Al1 As1 S3 Zn3 [R3m] by ML-r²SCAN+rVV10, quasi-harmonic to first order => α$_V$/3 at 300 K (r2SCAN) 6.7 ppm/°C
Ir6 Pt10 Rh14 Y3 [Pmmn] by ML-r²SCAN, quasi-harmonic to first order => α$_V$/3 at 300 K (r2SCAN) 8.2 ppm/°C
GeO [P212121] by ML-r²SCAN+rVV10 => mean linear CTE at 300 K 15.0 ppm/°C
MoC [P-6m2] by ML-r²SCAN => mean linear CTE at 300 K 4.0 ppm/°C
La1 O6 Y3 [R$\bar{3}$] by ML-r²SCAN => mean linear CTE at 300 K 6.7 ppm/°C
MgZr3P4 [P2/c] by ML-r²SCAN, quasi-harmonic to first order => α$_V$/3 at 300 K (r2SCAN) 9.6 ppm/°C
Ga8 N1 Sb7 [P$\bar{6}$] by ML-r²SCAN => mean linear CTE at 300 K 7.4 ppm/°C
TiW2Al2C2 [R-3m] by ML-r²SCAN, quasi-harmonic to first order => α$_V$/3 at 300 K (r2SCAN) 6.3 ppm/°C
Ti3Si3GeC [P-4m2] by ML-r²SCAN => mean linear CTE at 300 K 8.6 ppm/°C
B20 Co2 Sc10 Ta3 [Amm2] by ML-r²SCAN, quasi-harmonic to first order => α$_V$/3 at 300 K (r2SCAN) 6.4 ppm/°C
H$_{16}$C$_{17}$S$_2$N$_4$ [P2$_1$] by ML-r²SCAN, quasi-harmonic to first order => α$_V$/3 at 300 K (r2SCAN) 24.4 ppm/°C
TiAg5Hg [Pmma] by ML-r²SCAN => mean linear CTE at 300 K 18.8 ppm/°C
Ca1 Ge2 O7 Sr2 [P3] by ML-r²SCAN, quasi-harmonic to first order => α$_V$/3 at 300 K (r2SCAN) 12.3 ppm/°C
Mg1 S4 Tb2 [I$\bar{4}$2d] by ML-r²SCAN, quasi-harmonic to first order => α$_V$/3 at 300 K (r2SCAN) 14.1 ppm/°C
Hf8Zr4BiTe2C6 [R-3m] by ML-r²SCAN => mean linear CTE at 300 K 7.1 ppm/°C
Mg1 S7 Y4 [Cm] by ML-r²SCAN+rVV10, quasi-harmonic to first order => α$_V$/3 at 300 K (r2SCAN) 12.2 ppm/°C
In4 Rb1 S1 Sb4 [R3m] by ML-r²SCAN+rVV10, quasi-harmonic to first order => α$_V$/3 at 300 K (r2SCAN) 8.9 ppm/°C
Al3 N4 Y1 [Cm] by ML-r²SCAN, quasi-harmonic to first order => α$_V$/3 at 300 K (r2SCAN) 4.6 ppm/°C
O8 Pb1 Sr6 [Fm$\bar{3}$m] by ML-r²SCAN => mean linear CTE at 300 K 11.2 ppm/°C
H24 La4 Lu1 Y7 [Amm2] by ML-r²SCAN, quasi-harmonic to first order => α$_V$/3 at 300 K (r2SCAN) 11.3 ppm/°C
ZrTi7Ir3C4N [Cm] by ML-r²SCAN, quasi-harmonic to first order => α$_V$/3 at 300 K (r2SCAN) 6.7 ppm/°C
Ca2 Ga2 Ge1 O7 [P2$_1$] by ML-r²SCAN, quasi-harmonic to first order => α$_V$/3 at 300 K (r2SCAN) 9.3 ppm/°C
Sr2Zn2O2TeS [P3m1] by ML-r²SCAN, quasi-harmonic to first order => α$_V$/3 at 300 K (r2SCAN) 11.0 ppm/°C
Bi4 Cu3 La3 [I$\bar{4}$3d] by ML-r²SCAN, quasi-harmonic to first order => α$_V$/3 at 300 K (r2SCAN) 14.4 ppm/°C